These calculated values have been blurred a little, so none is exact.

Approximate r2SCAN | F in Ta at 750 K | free energy of segregation to grain boundaries | about -1.41 eV
With the approximate r2SCAN with HSE06 band edges functional, the electron barrier for Si(110) with an Y3Si5 overlayer, with interfacial Sb (remark: this method failed its lab check) works out to 0.11 eV.
Evaluating the hole barrier for c-BN(001) with a WP2 overlayer (remark: this method failed its lab check) with approximate r2SCAN with HSE06 band edges gives 2.12 eV.
The approximate r2SCAN (VASP, on a learned potential's structure, cutoff ev: 450, mesh ang: 32) number for the segregation energy per defect of a Σ9(114) grain boundary in Cu (structure 2) with S at interstitial site 2 is about 0.11 eV.
The approximate r2SCAN functional places the segregation energy per defect for a Σ11(113) grain boundary in Cu with substitutional O at the loose site in a 4-fold supercell at about 0.08 eV.
Using approximate HSE06, we find that the transition level above valence band (-1/-3) for an Y dopant on a Hf site next to a Sr dopant on a Hf site in monoclinic hafnia (P2_1/c) (remark: the host may rearrange around Sr_Hf–Y_Hf(-1)) is 1.75 eV.
For a trigonal GeO2(10-10)/Rb2HgO2(110) stack, approximate r2SCAN+rVV10 gives the work of separation as about 2.28 J/m².
According to approximate HSE06, the transition level above valence band (-1/-2) for a vacancy on the S sublattice in cubic zinc sulphide equals about 2.81 eV.
Note that the approximate r2SCAN free energy of segregation to grain boundaries for Ta solute in hcp Co at 800 K is about -0.25 eV.
